Approximate values from a learned model for known or invented materials (not calculations)

- CoMnCa3SO5 [P21], at 300 K: ML-r2SCAN isotopically pure lattice thermal conductivity 2.41 W/m-K
- Ca2AlNbO6 [Fm-3m], temperature: 300: ML-r2SCAN mean κ_lat at 300 K with no phonon–isotope scattering (r2SCAN phonon BTE) 6.2 W/m-K
- ZnBaLiKF6 [P21/c], at 300 K: ML-r2SCAN isotopically pure lattice thermal conductivity 1.19 W/m-K
- ScAgO2 [Pna21], at 300 K: ML-r2SCAN isotopically pure lattice thermal conductivity 1.62 W/m-K